Estimated by a model fitted to DFT

| compound | symmetry | case | theory | result |
|---|---|---|---|---|
| diamond cubic Si | Fd-3m | interstitial Co next to interstitial H | ML-hybrid DFT (HSE06) | binding energy (energy released on pairing) for Fermi energy at the valence band edge -0.2 eV |
| ferroelectric orthorhombic HfO2 | - | pair made of Co at an interstitial site and substitutional Re on the Hf site (Co_i–Re_Hf) | ML-hybrid DFT (HSE06) | binding energy (energy released on pairing) for (Re_Hf-Co_i)^5+ from Re_Hf^3+ + Co_i^2+ -0.99 eV |